All values below are estimates from a machine-learned model of what the named method would give, not calculations or measurements. Some random noise has been added.

For the CoAl(110)/WSi-ended W5Si3(110) (W5Si3 structure) junction incorporating Cl at a dose of 8.2e14 cm^-2 (remark: not checked against measurements), we find the surrogate r2SCAN work of adhesion (energy per area to part the interface into relaxed surfaces, leaving the impurity where the energy is lower) to be about 0.2 J/m².
With exchange and correlation described by surrogate r2SCAN+rVV10, the work of separation for N-ended ε-Fe2N-type Ta2N(11-21) covered first with 3.9 atoms/nm² of O and then with Ag(111) (remark: this method has passed no lab check, and failed one on pairs that react) is 1.3 J/m².
When the Pt(001)/Re-ended rhenium diboride-type ReB2(0001) interface after the addition of 6.9 atoms/nm² of C (remark: this method has passed no lab check, and failed one on pairs that react) is treated with surrogate r2SCAN+rVV10, the interfacial work of separation (both surfaces relaxed, impurity retained by the one that binds it more strongly) is 4.3 J/m².
Note on an overlayer of Ru(0001) on β-silicon nitride-type Si3N4(10-10) with 6.8 atoms/nm² of N at the buried interface (remark: this method failed its lab check): relaxed separation energy per unit area with surrogate r2SCAN+rVV10 is 2.34 J/m2.
[surrogate r2SCAN] The separation energy per unit area (after relaxation, impurity kept on the side that minimizes the energy) for the Ni(111)-on-rutile-type RuO2(100) interface carrying 1.8 atoms of N per square nanometre (remark: not checked against measurements) is 2.0 J/m2.
Note that the surrogate r2SCAN work of adhesion (energy per area to part the interface into relaxed surfaces, leaving the impurity where the energy is lower) for an overlayer of Mg(0001) on B-ended ScB2(11-21) (aluminium diboride structure) with 4.0 atoms of O per square nanometre at the buried interface (remark: not checked against measurements) is about 2.58 J/m2.
For a system consisting of the Ag(111)/rock salt-type TaN(001) boundary decorated with 5.7e14 atoms/cm² of B (remark: this method has passed no lab check, and failed one on pairs that react), the surrogate r2SCAN+rVV10 work of separation after relaxation is 2.39 J/m².
